Machine-learning estimates for real and hypothetical materials (not first-principles results).

Ti3GaMg2 (Cmmm) by ML-r²SCAN => bulk over shear modulus 1.64